| crystal | space group | functional | energy of formation [eV per atom] |
|---|---|---|---|
| Ti8Sn | Cmcm, no. 63 | ML-r2SCAN+rVV10 | -0.13 |
| Ba5Si20Ge14Au | C2/c, no. 15 | ML-r²SCAN | -0.22 |
| Bi3ScS6 | P21/m, no. 11 | ML-HSE | -0.75 |
| Li2CuO2 | Immm | ML-r2SCAN+U | -1.59 |
| Fe5GaGe2 | P21/m, no. 11 | ML-r²SCAN | 0.00 |
| U4Zr5N9 | P-62m | ML-r²SCAN | -1.70 |
| Ca3Ga4 | R-3, no. 148 | ML-r²SCAN | -0.50 |
| Sr2N2Se | C2/c | ML-HSE | -1.14 |
| Cd2CuPt3 | Fd-3m, no. 227 | ML-r²SCAN | -0.34 |
| Ti3VGa4 | Cmcm, no. 63 | ML-r²SCAN | -0.45 |
| CsNaMgH4 | P63mc, no. 186 | ML-r²SCAN | -0.29 |
| Be27PoS26 | P3m1, no. 156 | ML-r²SCAN | -1.17 |
| TiIr8Ge2 | Immm, no. 71 | ML-r²SCAN | -0.31 |
| LiCu13 | Fm-3c, no. 226 | ML-r²SCAN | 0.01 |
| Sr3SCl | P-3m1, no. 164 | ML-vdW-DF3-opt2 | -1.69 |
| Ca2Sc4O7 | P-1, no. 2 | ML-GGA-PBEsol | -3.29 |